Surrogate-model predictions

## Cr(110)/Li3PO4(010) (lithiophosphate structure) stack
estimated r2SCAN+rVV10 results
remark: this method failed a lab check: a work of adhesion's change between two substrates
W_sep: 1.01 J/m^2

## IrSi(011) (Pnma)/HfSe3(001) (P2_1/m) interface
estimated r2SCAN+rVV10 results
remark: this method failed a lab check: work of separation
W_sep: 0.77 J/m^2

## HfTe2(0001) (P-3m1)/HfTe5(010) (Cmcm) interface
estimated r2SCAN+rVV10 results
W_sep: 0.24 J/m^2

## R-3m Pt3Te4(0001) on I-42d CaGeN2(110)
estimated r2SCAN+rVV10 results
remark: this method failed a lab check: work of separation
W_sep: 0.58 J/m^2

## Nb3S4(10-10) (P6_3/m)/Sn(100) (I4_1/amd) interface
estimated r2SCAN+rVV10 results
W_sep: 1.45 J/m^2

## Pm-3m SrMg(100) on P63/mmc Sc2O2S(0001)
estimated r2SCAN+rVV10 results
remark: this method failed a lab check: work of separation
W_sep: 0.89 J/m^2

## MgSe2(110) (Pa-3)/NaAlF4(010) (Cmcm) interface
estimated r2SCAN+rVV10 results
W_sep: 0.22 J/m^2

## ZrMo2(110) (Fd-3m)/NaI(110) (Fm-3m) interface
estimated r2SCAN+rVV10 results
remark: this method failed a lab check: work of separation
W_sep: 0.89 J/m^2

## P63/mmc C(0001) on P6/mmm LaZn5(0001)
estimated r2SCAN+rVV10 results
W_sep: 0.64 J/m^2

## NdB6(111) (Pm-3m)/CaPdF6(11-20) (R-3) interface
estimated r2SCAN+rVV10 results
remark: this method failed a lab check: work of separation
W_sep: 2.69 J/m^2

## Fm-3m LaSe(100) on Im-3m Cs(100)
estimated r2SCAN+rVV10 results
W_sep: 0.26 J/m^2

## I-42d MgGeP2(100) on P63mc AlN(10-10)
estimated r2SCAN+rVV10 results
W_sep: 1.68 J/m^2

## Co2MnGa(100) (Fm-3m)/Co2MnSi(111) (Fm-3m) interface
estimated r2SCAN+rVV10 results
W_sep: 4.81 J/m^2

## NbAs(001) (I4_1md)/Ta(100) (Im-3m) interface
estimated r2SCAN+rVV10 results
W_sep: 4.61 J/m^2

## F-43m AlAs(100) on P-4m2 AlInAs2(100) [zincblende (110)]
estimated r2SCAN+rVV10 results
W_sep: 1.16 J/m^2

## WP2(010) (Cmc2_1)/Nb2B3(010) (Cmcm) interface
estimated r2SCAN+rVV10 results
W_sep: 3.43 J/m^2

## Mo5Si3(100) (I4/mcm)/V3Sb(100) (Pm-3n) interface
estimated r2SCAN+rVV10 results
W_sep: 4.44 J/m^2

## YB12(110) (Fm-3m)/NaNO3(10-11) (R-3c) interface
estimated r2SCAN+rVV10 results
remark: this method failed a lab check: work of separation
W_sep: 0.97 J/m^2

## YB6(111) (Pm-3m)/ZrTe3(001) (P2_1/m) interface
estimated r2SCAN+rVV10 results
W_sep: 0.55 J/m^2

## GeO2(101) (P4_2/mnm)/RbH(100) (Fm-3m) interface
estimated r2SCAN+rVV10 results
W_sep: 0.63 J/m^2

## AgLaOS(102) (P4/nmm)/MgO(100) (Fm-3m) interface
estimated r2SCAN+rVV10 results
W_sep: 0.83 J/m^2

## I41/amd Mo2N(101) on Pnnm CaCl2(110)
estimated r2SCAN+rVV10 results
remark: this method failed a lab check: work of separation
W_sep: 0.92 J/m^2

## P63/mcm Sc5Si3(0001) on Fm-3m K2O(111)
estimated r2SCAN+rVV10 results
remark: this method failed a lab check: work of separation
W_sep: 1.83 J/m^2

## Pbam Ru5Si3(010) on P63/mmc WS2(0001)
estimated r2SCAN+rVV10 results
remark: this method failed a lab check: work of separation
W_sep: 0.95 J/m^2

## Ta(110) (Im-3m)/V3B2(100) (P4/mbm) interface
estimated r2SCAN+rVV10 results
W_sep: 5.69 J/m^2

## MgAl2Se4(0001) (R-3m)/SnO2(110) (P4_2/mnm) interface
estimated r2SCAN+rVV10 results
W_sep: 0.32 J/m^2

## P6/mmm TiB2(10-12) on Ibam SiSe2(010)
estimated r2SCAN+rVV10 results
remark: this method failed a lab check: work of separation
W_sep: 2.18 J/m^2

## ZrB12(110) (Fm-3m)/Ba2TiO4(10-1) (P2_1/c) interface
estimated r2SCAN+rVV10 results
remark: this method failed a lab check: work of separation
W_sep: 2.03 J/m^2

## BaTiO3(11-20) (R3m)/Cu3TaS4(110) (P-43m) interface
estimated r2SCAN+rVV10 results
W_sep: 1.04 J/m^2

## Au(110) (Fm-3m)/ZnF2(110) (P4_2/mnm) interface
estimated r2SCAN+rVV10 results
remark: this method failed a lab check: work of separation
W_sep: 0.54 J/m^2

## P21/c MoO2(100) on Pm-3m TlBr(110)
estimated r2SCAN+rVV10 results
remark: this method failed a lab check: work of separation
W_sep: 0.69 J/m^2

## Fm-3m PaN(100) on P4/mmm FeNi(001)
estimated r2SCAN+rVV10 results
W_sep: 4.05 J/m^2